At the ML-r2SCAN+rVV10 level, a film of cubic indium antimonide (110) on trigonal silica(01$\bar{1}$1) (remark: this method failed a lab check) shows a W$_{sep}$ of 0.68 J/m2.
At the ML-r2SCAN+rVV10 level, Fm-3m SrCl2(111) on F-43m SiGe(110) (remark: this method failed a lab check) shows a W$_{sep}$ of 0.35 J/m2.
At the ML-r2SCAN+rVV10 level, a film of CsCl-type PrHg(110) on hexagonal tungsten carbide (10$\bar{1}$0) (remark: this method failed a lab check) shows a W$_{sep}$ of 2.95 J/m2.
According to ML-r2SCAN+rVV10, a film of titanium disilicide (021) (Cmcm) on tetragonal copper gallium sulfide (110) (remark: this method failed a lab check) has a W$_{sep}$ of 1.08 J/m2.
At the ML-r2SCAN+rVV10 level, a film of enargite-type copper selenophosphate (110) on tetragonal hafnium oxide (001) (remark: this method failed a lab check) shows a W$_{sep}$ of 0.39 J/m2.
According to ML-r2SCAN+rVV10, a film of tetragonal cobalt distannide (101) on monoclinic scandium niobate (110), lattice match 2 (remark: this method failed a lab check) has a W$_{sep}$ of 0.59 J/m2.
According to ML-r2SCAN+rVV10, a film of delafossite PtCoO$_{2}$(0001) on orthorhombic zinc silicon nitride (100) (remark: this method failed a lab check) has a W$_{sep}$ of 4.05 J/m2.
At the ML-r2SCAN+rVV10 level, a film of rhombohedral antimony triiodide (10$\bar{1}$1) on orthorhombic barium zinc oxysulfide (110) (remark: this method failed a lab check) shows a W$_{sep}$ of 0.68 J/m2.
At the ML-r2SCAN+rVV10 level, a film of cubic cadmium selenide (110) on orthorhombic strontium pyroniobate (010) (remark: this method failed a lab check) shows a W$_{sep}$ of 0.50 J/m2.
At the ML-r2SCAN+rVV10 level, a film of indium monoselenide (0001) (P6$_{3}$/mmc) on monoclinic niobium diarsenide (10$\bar{1}$) (remark: this method failed a lab check) shows a W$_{sep}$ of 0.29 J/m2.
At the ML-r2SCAN+rVV10 level, a film of cubic lanthanum phosphide (100) on cubic lead selenide (110) (remark: this method failed a lab check) shows a W$_{sep}$ of 0.76 J/m2.
According to ML-r2SCAN+rVV10, a film of trigonal zirconium disulfide (0001) on P-AuBr(001) (remark: this method failed a lab check) has a W$_{sep}$ of 0.20 J/m2.